ML estimates for materials that may not exist

At the ML-DFT-r2SCAN level, tetragonal Cs2Rb4Ca3F12 (#139) shows an effective mass of electrons of 0.54 m₀.
At the ML-DFT-r2SCAN level, Er3Al5S12 (Ia-3d) shows an effective mass of electrons of 0.73 m₀.
At the ML-r2SCAN+rVV10 level, orthorhombic La3YLu2Si4Sn2Se18 (#19) shows an effective mass of electrons of 2.43 m₀.
According to ML-r2SCAN+rVV10, monoclinic Rb4P2S6 (#14) has an effective mass of electrons of 1.63 m₀.
According to ML-DFT-r2SCAN, Ca2Ta2O7 (C2/m) has an effective mass of electrons of 2.50 m₀.
According to ML-r2SCAN+rVV10, C14H9AsOS (P21) has an effective mass of electrons of 5.3 m₀.
At the ML-DFT-r2SCAN level, orthorhombic GeAs2O5 (#60) shows an effective mass of electrons of 0.59 m₀.
According to ML-DFT-r2SCAN, Ba3Er2O5F2 (I4/mmm) has an effective mass of electrons of 0.59 m₀.
According to ML-DFT-r2SCAN, triclinic MgSnP2O7 (#2) has an effective mass of electrons of 1.61 m₀.
According to ML-DFT-r2SCAN, Ba15SrZr2Mo3N12F16 (P21) has an effective mass of electrons of 2.01 m₀.
At the ML-r2SCAN+U level, monoclinic La2NiGaO6 (#12) shows an effective mass of electrons of 1.44 m₀.
At the ML-r2SCAN+U level, Ag3Cr7O12 (P63/mcm) shows an effective mass of electrons of 1.63 m₀.